crystal	functional	interfacial distance [angstrom]
anti-CdI2-structured Ta2C(01−12)–Al(111) interface	ML-r2SCAN+rVV10	1.8
TaN(110) (rock salt type)–Y(0001) interface	ML-r2SCAN+rVV10	1.9
BN(0001) (layered boron nitride type)–In(101) interface	ML-r2SCAN+rVV10	3.6
Ga2O3(01−12) (corundum type)–AgMg(110) interface	ML-r2SCAN+rVV10	1.7
K-terminated cubic perovskite-structured KMgF3(001)–Al3Sc(111) interface	ML-r2SCAN+rVV10	2.6
fluorite-structured BaF2(110)–Os(0001) interface	ML-r2SCAN+rVV10	2.3
Nb(110) on B2O3(01−11) (trigonal boria structure)	ML-r2SCAN+rVV10	1.9
β-YF3-structured YF3(010)–Na(110) interface	ML-r2SCAN+rVV10	2.2
CrB-structured YSi(010)–Ta(110) interface	ML-r2SCAN+rVV10	2.4
ZrO2(100) (polar orthorhombic hafnia type)–CuAu(101) interface	ML-r2SCAN+rVV10	1.9
B-terminated aluminium diboride-structured TaB2(0001)–Ca(001) interface	ML-r2SCAN+rVV10	2.0
CuAl2-structured Ni2B(101)–Y(0001) interface	ML-r2SCAN+rVV10	1.8
ζ-Fe2N-structured W2C(111)–Ta(110) interface	ML-r2SCAN+rVV10	1.5
Mg(0001) on SiO2(100) (rutile structure)	ML-r2SCAN+rVV10	2.8
Pd(111) on Ta2Si(101) (CuAl2 structure)	ML-r2SCAN+rVV10	1.8
lithium niobate-structured LiNbO3(11−20)–Pb(111) interface	ML-r2SCAN+rVV10	2.7
Tl(0001) on Sr-ended SrZrO3(101) (orthorhombic perovskite structure)	ML-r2SCAN+rVV10	2.9
fluorite-structured NiSi2(110)–Cu3Au(111) interface	ML-r2SCAN+rVV10	2.0
bismite-structured Bi2O3(−101)–Pb(111) interface	ML-r2SCAN+rVV10	2.8
FeB-structured TiB(101)–Ru(0001) interface	ML-r2SCAN+rVV10	1.6
Pt-terminated delafossite-structured PtCoO2(0001)–Li(110) interface	ML-r2SCAN+rVV10	1.9
WSi-terminated W5Si3-structured W5Si3(110)–NiAl(110) interface	ML-r2SCAN+rVV10	1.9
cubic perovskite-structured KMgF3(110)–Ag(001) interface	ML-r2SCAN+rVV10	2.3
Si-terminated W5Si3-structured Mo5Si3(110)–Ni(111) interface	ML-r2SCAN+rVV10	1.5
CuPd(110) on Si3N4(10−10) (β-silicon nitride structure)	ML-r2SCAN+rVV10	1.8
Na(110) on ZnTiO3(10−14) (ilmenite structure)	ML-r2SCAN+rVV10	1.2
spinel-structured MgAl2O4(001)–Os(0001) interface	ML-r2SCAN+rVV10	2.4
Co(0001) on Nb2C(0001) (anti-CdI2 structure)	ML-r2SCAN+rVV10	2.2
Ti-terminated 211 MAX-structured Ti2AlC(0001)–Be(0001) interface	ML-r2SCAN+rVV10	2.1
rock salt-structured TiC(001)–Zn(0001) interface	ML-r2SCAN+rVV10	2.3
Os(0001) on BaWO4(101) (scheelite structure)	ML-r2SCAN+rVV10	2.3
rhombohedral MoB2-structured MoB2(10−14)–Sr(111) interface	ML-r2SCAN+rVV10	2.2